Estimated by a model fitted to DFT

trigonal PdTe2 (0001) covered by hexagonal ScTe (10-13) was studied in estimated r2SCAN+rVV10, where its work of separation equals 1.7 J/m².